Output of a DFT surrogate for materials that may not exist (not first-principles results).

tetragonal MgNb$_{3}$Ir$_{4}$ (space group P4/mmm, #123) was studied in ML-r²SCAN, where its unscreened plasma frequency equals 6.3 eV. A neutral magnesium vacancy defect in orthorhombic Mg$_{3}$AsIn (space group Cmcm, #63) (Mg-rich limit) was studied in ML-r²SCAN, where its defect formation enthalpy ΔH$_{f}$ equals 0.9 eV.